# ML estimates for known or invented materials (not calculations)

When a-HfO₂ with a crystalline Ta₃Cu overlayer is calculated with ML-DFT-r2SCAN (remark: a learned potential made the glass), the work of separation with slabs frozen at the interface geometry is 3.4 J/m^2. When crystalline Mo3NbC4 on amorphous HfSiO4 is calculated with ML-DFT-r2SCAN (remark: a learned potential made the glass), the work of separation with slabs frozen at the interface geometry is 0.8 J/m^2. We ran ML-DFT-r2SCAN on a-SiO₂ with a W₃La overlayer (remark: a learned potential made the glass) and found that its work of separation with slabs frozen at the interface geometry is 2.1 J/m^2. We ran ML-DFT-r2SCAN on a-Al₂O₃ with a crystalline HfTaC₂ overlayer, with 7 O/nm² at the interface (remark: a learned potential made the glass) and found that its work of separation with slabs frozen at the interface geometry is 1.8 J/m^2. We ran ML-DFT-r2SCAN on a-ZrO₂ with an Y₃Cd overlayer (remark: a learned potential made the glass) and found that its work of separation with slabs frozen at the interface geometry is 4.4 J/m^2. When a-HfSiO₄ with a crystalline CdZrC₂ overlayer is calculated with ML-DFT-r2SCAN (remark: a learned potential made the glass), the work of separation with slabs frozen at the interface geometry is 1.4 J/m^2. We ran ML-DFT-r2SCAN on largely disordered CrHf on amorphous HfO2 with 2 O/nm² between them (remark: a learned potential made the glass) and found that its work of separation with slabs frozen at the interface geometry is 4.0 J/m^2. When a-ZrO₂ with a TaV overlayer is calculated with ML-DFT-r2SCAN (remark: a learned potential made the glass), the work of separation with slabs frozen at the interface geometry is 3.9 J/m^2. We ran ML-DFT-r2SCAN on Ta3Pt on amorphous HfO2 (remark: a learned potential made the glass) and found that its work of separation with slabs frozen at the interface geometry is 3.3 J/m^2. We ran ML-DFT-r2SCAN on a-HfO₂ with a crystalline V₃WC₄ overlayer, with 2 O/nm² at the interface (remark: a learned potential made the glass) and found that its work of separation with slabs frozen at the interface geometry is 2.5 J/m^2. When a-HfO₂ with a Tl₃Mo overlayer is calculated with ML-DFT-r2SCAN (remark: a learned potential made the glass), the work of separation with slabs frozen at the interface geometry is 0.4 J/m^2. We ran ML-DFT-r2SCAN on a-ZrO₂ with a PdPt overlayer (remark: a learned potential made the glass) and found that its work of separation with slabs frozen at the interface geometry is 1.3 J/m^2. We ran ML-DFT-r2SCAN on a-ZrO₂ with a Nb₃Ir overlayer (remark: a learned potential made the glass) and found that its work of separation with slabs frozen at the interface geometry is 3.3 J/m^2. When a-Al₂O₃ with a crystalline Hf₃AlN₄ overlayer is calculated with ML-DFT-r2SCAN (remark: a learned potential made the glass), the work of separation with slabs frozen at the interface geometry is 1.6 J/m^2. When a-ZrO₂ with a PtTl overlayer is calculated with ML-DFT-r2SCAN (remark: a learned potential made the glass), the work of separation with slabs frozen at the interface geometry is 0.3 J/m^2. When a-SiO₂ with a largely disordered La₃Ta overlayer is calculated with ML-DFT-r2SCAN (remark: a learned potential made the glass), the work of separation with slabs frozen at the interface geometry is 3.4 J/m^2. We ran ML-DFT-r2SCAN on a-HfSiO₄ with a La₃Ba overlayer, with 7 O/nm² at the interface (remark: a learned potential made the glass) and found that its work of separation with slabs frozen at the interface geometry is 2.6 J/m^2. We ran ML-DFT-r2SCAN on a-HfO₂ with a crystalline IrPt overlayer (remark: a learned potential made the glass) and found that its work of separation with slabs frozen at the interface geometry is 1.4 J/m^2. When Ca on amorphous SiO2 is calculated with ML-DFT-r2SCAN (remark: a learned potential made the glass), the work of separation with slabs frozen at the interface geometry is 3.3 J/m^2. We ran ML-DFT-r2SCAN on a-ZrO₂ with a crystalline Re₃HfC₄ overlayer, with 4.5 O/nm² at the interface (remark: a learned potential made the glass) and found that its work of separation with slabs frozen at the interface geometry is 3.5 J/m^2. When a-ZrO₂ with a La overlayer, with 7 O/nm² at the interface is calculated with ML-DFT-r2SCAN (remark: a learned potential made the glass), the work of separation with slabs frozen at the interface geometry is 4.1 J/m^2. When a-ZrO₂ with a W overlayer is calculated with ML-DFT-r2SCAN (remark: a learned potential made the glass), the work of separation with slabs frozen at the interface geometry is 3.2 J/m^2. We ran ML-DFT-r2SCAN on a-ZrO₂ with a crystalline Ta₃RuC₄ overlayer (remark: a learned potential made the glass) and found that its work of separation with slabs frozen at the interface geometry is 1.9 J/m^2. We ran ML-DFT-r2SCAN on a-Al₂O₃ with a Pb₃Ti overlayer (remark: a learned potential made the glass) and found that its work of separation with slabs frozen at the interface geometry is 0.4 J/m^2.